{"formula": "monoclinic SrCrS2O8", "sg": "C2/m", "xc": "ML-DFT-r2SCAN", "remark": "without LO-TO splitting", "highest optical phonon frequency at Γ [1/cm]": 1240}
{"formula": "Ag2Zn4W4SiO16F6", "sg": "C2/m", "xc": "ML-r2SCANh", "remark": "without LO-TO splitting", "highest optical phonon frequency at Γ [1/cm]": 1023}
{"formula": "MnSe2O5", "sg": "C2/c", "xc": "ML-r2SCAN+rVV10", "remark": "without LO-TO splitting", "highest optical phonon frequency at Γ [1/cm]": 858}
{"formula": "monoclinic CrVZnO4", "sg": "C2/c", "xc": "ML-r2SCAN+U", "remark": "without LO-TO splitting", "highest optical phonon frequency at Γ [1/cm]": 674}
{"formula": "trigonal Rh2Ba5Br9", "sg": "P321", "xc": "ML-DFT-r2SCAN", "remark": "without LO-TO splitting", "highest optical phonon frequency at Γ [1/cm]": 215}
{"formula": "tetragonal In2Li2GeO6", "sg": "I-42m", "xc": "ML-DFT-r2SCAN", "remark": "without LO-TO splitting", "highest optical phonon frequency at Γ [1/cm]": 739}
{"formula": "rhombohedral Sc6SeO12", "sg": "R-3", "xc": "ML-r2SCAN+U", "remark": "without LO-TO splitting", "highest optical phonon frequency at Γ [1/cm]": 747}
{"formula": "monoclinic HgTi3La2Se2O8", "sg": "C2/c", "xc": "ML-DFT-r2SCAN", "remark": "without LO-TO splitting", "highest optical phonon frequency at Γ [1/cm]": 839}